Estimates, from a fitted model

# ML-estimated band gap [eV]; ML-estimated thermal conductivity [W/(m K)]; ML-estimated compression modulus [gigapascals]; ML-estimated highest optical phonon frequency [cm^-1]; ML-estimated Debye temperature [K]
EuAl2Te4: 1.9 1.13 27.1 337 178
Be0.09Cu0.91O: 1.7 4.64 134 729 348
CaPb2O4: 2.0 1.92 85 571 279
KLu0.2Gd0.8S2: 3.8 2.41 45.7 276 276
Ca3AsI3: 2.7 1.41 27.5 206 214
Eu0.8Cd0.2NiO3: 0.9 3.67 197 596 438
SrAlGeH0.85Ga0.15 (P3m1): 0.68 2.92 47.9 1173 338
Cu2ZnSn0.84Ge0.16S4: 1.6 3.78 73 365 315
Ho2Se3: 2.0 1.98 60 205 228
MgP2MoO7: 3.1 4.85 79 1163 493
RbRe0.9Ta0.1O4: 4.0 1.44 21.7 1004 190
BaZrS1.04Se1.96: 1.4 1.03 62 343 239
Li4.7Fe0.3TeO6: 2.9 3.00 91 710 566
Rb1.92Na0.08Te: 2.8 1.08 13.3 109 124
Gd4Ti4Zn3W3O26: 3.4 1.79 151 854 410
FeO0.15Si0.85: 0.29 6.4 191 510 602
CaZn2As1.84P0.16: 1.3 3.07 63 254 324
NaLaTiO4: 4.1 1.95 109 802 475
Zn0.66Cd0.34Se: 2.2 3.32 60 225 234
KCsCr2O7: 2.3 1.26 19.4 998 214
Eu3InSb3: 0.35 1.06 39.7 167 184
CsNbMoS0.1O5.9: 3.0 1.26 52 1031 288
In0.6Ga0.4Sb: 0.33 6.1 51 213 224
TiS0.2Se1.8: 0.07 2.55 41.6 336 240
CdCeKSe3: 2.3 1.15 28.2 222 182
Al0.5In0.5As: 1.6 8.0 68 358 301
Cu3NbSe2S2: 2.3 2.93 42.2 411 267
Sr2MgCu2Se2O2: 2.4 1.96 72 507 294
As6H4Ni7O24: 3.7 4.51 91 1718 460
CoCuTi2O6: 2.2 3.19 150 738 508
Ba3FeSe4Cl: 1.3 0.85 37.3 274 200
PbCd6P10: 1.1 1.94 61 421 271